Surrogate-model predictions

According to estimated r2SCAN+rVV10, a trigonal Ta2C(10-10)/tetragonal YPO4(110) junction (remark: this method failed a lab check: work of separation) has a W_sep of 1.94 J m⁻².
According to estimated r2SCAN+rVV10, a cubic RbI(100)/tetragonal Cu2ZnSiTe4(001) junction has a W_sep of 0.27 J m⁻².
According to estimated r2SCAN+rVV10, Pm-3m VRh3(100) on P63/mmc MoS2(0001) (remark: this method failed a lab check: work of separation) has a W_sep of 2 J m⁻².
At the estimated r2SCAN+rVV10 level, a cubic Ir(111)/cubic ZrRh3(111) junction shows a W_sep of 5.6 J m⁻².
According to estimated r2SCAN+rVV10, a tetragonal CuBS2(101)/cubic Rb2TeCl6(100) junction has a W_sep of 0.32 J m⁻².
According to estimated r2SCAN+rVV10, a tetragonal NbGa3(101)/tetragonal NbRu(101) junction has a W_sep of 4.02 J m⁻².
At the estimated r2SCAN+rVV10 level, a cubic ZrIr3(100)/hexagonal NbN(10-10) junction shows a W_sep of 3.26 J m⁻².
At the estimated r2SCAN+rVV10 level, a hexagonal Nb3Se4(10-10)/cubic BaSnO3(110) junction (remark: this method failed a lab check: work of separation) shows a W_sep of 1.57 J m⁻².
According to estimated r2SCAN+rVV10, a cubic YSb(100)/orthorhombic CrB4(100) junction has a W_sep of 2.59 J m⁻².
At the estimated r2SCAN+rVV10 level, Pm-3m FeNi3(111) on Im-3m W(111) shows a W_sep of 4.81 J m⁻².
At the estimated r2SCAN+rVV10 level, a tetragonal NbP(101)/orthorhombic Sr2Sn(001) junction (remark: this method failed a lab check: work of separation) shows a W_sep of 1.73 J m⁻².
At the estimated r2SCAN+rVV10 level, P-3m1 TiTe2(0001) on F-43m BP(111)B (remark: this method failed a lab check: work of separation) shows a W_sep of 0.38 J m⁻².
According to estimated r2SCAN+rVV10, a tetragonal CrO2(100)/tetragonal Cu2HgSiTe4(110) junction (remark: this method failed a lab check: work of separation) has a W_sep of 0.99 J m⁻².
According to estimated r2SCAN+rVV10, an orthorhombic CuSe2(010)/GaSe(0001) [P-6m2] junction (remark: this method failed a lab check: work of separation) has a W_sep of 0.24 J m⁻².
At the estimated r2SCAN+rVV10 level, a hexagonal Ti(10-10)/tetragonal Ba2ZrO4(001) junction (remark: this method failed a lab check: work of separation) shows a W_sep of 1.85 J m⁻².
At the estimated r2SCAN+rVV10 level, a hexagonal Zr5Al3C(10-10)/tetragonal SrTiN2(001) junction (remark: this method failed a lab check: work of separation) shows a W_sep of 1.36 J m⁻².
According to estimated r2SCAN+rVV10, a hexagonal Zn(10-10)/cubic Ge(111) junction (remark: this method failed a lab check: work of separation) has a W_sep of 1.48 J m⁻².
According to estimated r2SCAN+rVV10, an orthorhombic V2C(111)/monoclinic InTaO4(11-1) junction (remark: this method failed a lab check: work of separation) has a W_sep of 3.05 J m⁻².
At the estimated r2SCAN+rVV10 level, a tetragonal Nb5Se4(100)/cubic Mo3Ge(100) junction shows a W_sep of 1.67 J m⁻².
According to estimated r2SCAN+rVV10, a hexagonal Re(10-10)/cubic GaAs(111)A junction (remark: this method failed a lab check: work of separation) has a W_sep of 2.63 J m⁻².
At the estimated r2SCAN+rVV10 level, a tetragonal HfH2(101)/trigonal BaMg2Bi2(10-11) junction (remark: this method failed a lab check: work of separation) shows a W_sep of 0.86 J m⁻².
At the estimated r2SCAN+rVV10 level, Ibam SiSe2(010) on Fm-3m SrCl2(111) shows a W_sep of 0.2 J m⁻².
At the estimated r2SCAN+rVV10 level, an orthorhombic Sr2Ta2O7(010)/orthorhombic CaH2(011) junction shows a W_sep of 0.98 J m⁻².
According to estimated r2SCAN+rVV10, a tetragonal NiF2(101)/orthorhombic GeS(100) junction has a W_sep of 0.39 J m⁻².